Estimates for ideal, clean interfaces

| Crystal | Theory | Remark | Work of separation W_sep [J/m2] |
|---|---|---|---|
| C2/m In2Ge2O7(110) on Aea2 Si2CN4(100) | ML-predicted r2SCAN+rVV10 | - | 1.94 |
| tetragonal NbPd₃ (101)/hexagonal Li₃As (10-10) junction | ML-predicted r2SCAN+rVV10 | this method failed a lab check: work of separation | 2.08 |
| tetragonal MnPt (110)/hexagonal Zr₅Ge₃ (10-10) junction | ML-predicted r2SCAN+rVV10 | - | 3.68 |
| P63/mmc Ti3Al(0001) on R-3 MgPdF6(0001) | ML-predicted r2SCAN+rVV10 | this method failed a lab check: work of separation | 7.77 |
| rhombohedral RbTmS₂ (0001)/rhombohedral RbSmO₂ (10-14) junction | ML-predicted r2SCAN+rVV10 | - | 0.4 |
| R-3m CdCl2(0001) on P212121 KAs(001) | ML-predicted r2SCAN+rVV10 | - | 0.28 |
| tetragonal Nb₅Si₃ (100)/tetragonal In (001) junction | ML-predicted r2SCAN+rVV10 | - | 2.51 |
| cubic AgCl (100)/rhombohedral KSmS₂ (10-11) junction | ML-predicted r2SCAN+rVV10 | - | 0.67 |